Estimated by a model fitted to DFT

cubic Ir3Ge7(100)/orthorhombic YGe3(010) was studied in surrogate r²SCAN+rVV10, where its work of separation (WoS) equals 2.72 J m-2.

cubic CaO(100)/rhombohedral Ba2BiSbO6(10-14) was studied in surrogate r²SCAN+rVV10, where its work of separation (WoS) equals 0.86 J m-2.

C15 HfMo2(100)/cubic AlP(100) was studied in surrogate r²SCAN+rVV10 (remark: this method failed a lab check: work of separation), where its work of separation (WoS) equals 4.46 J m-2.

Within surrogate r²SCAN+rVV10, cubic LaSb(100)/cubic K2Pt(111) (remark: this method failed a lab check: work of separation) is found to have a work of separation (WoS) of 0.6 J m-2.

CuZn(110) on BaO(110) (rock salt structure) was studied in surrogate r²SCAN+rVV10 (remark: this method failed a lab check: a work of adhesion's change between two substrates), where its interfacial cleavage energy equals 1.43 J m-2.

Within surrogate r²SCAN+rVV10, cubic LaB6(111)/hexagonal Ti2AlC(0001) is found to have a work of separation (WoS) of 3.56 J m-2.

Within surrogate r²SCAN+rVV10, Fm-3m Co2FeAl(100) on I4/mmm Hf3Te2(001) is found to have a work of separation (WoS) of 1.31 J m-2.

monoclinic TiO(20-1)/cubic SrTe(100) was studied in surrogate r²SCAN+rVV10 (remark: this method failed a lab check: work of separation), where its work of separation (WoS) equals 0.66 J m-2.

tetragonal Zr9S2(001)/cubic Mo3Si(100) was studied in surrogate r²SCAN+rVV10, where its work of separation (WoS) equals 4.55 J m-2.

cubic YB6(111)/hexagonal NbN(10-10) was studied in surrogate r²SCAN+rVV10, where its work of separation (WoS) equals 1.94 J m-2.

Within surrogate r²SCAN+rVV10, cubic Na2S(110)/cubic RbI(110) is found to have a work of separation (WoS) of 0.26 J m-2.

Within surrogate r²SCAN+rVV10, R-3m KNdS2(0001) on Fm-3m Rb2TeCl6(100) is found to have a work of separation (WoS) of 0.51 J m-2.

Within surrogate r²SCAN+rVV10, orthorhombic CsS(010)/hexagonal Na3P(10-10) is found to have a work of separation (WoS) of 0.34 J m-2.

Within surrogate r²SCAN+rVV10, orthorhombic Pt2Ge3(100)/hexagonal Re(10-10) is found to have a work of separation (WoS) of 3.54 J m-2.

hexagonal Cr2AlC(0001)/tetragonal Nb5Si3(101) was studied in surrogate r²SCAN+rVV10, where its work of separation (WoS) equals 4.93 J m-2.

P4/nmm BaZrN2(001) on I4/m Ba2CaWO6(001) was studied in surrogate r²SCAN+rVV10, where its work of separation (WoS) equals 2.4 J m-2.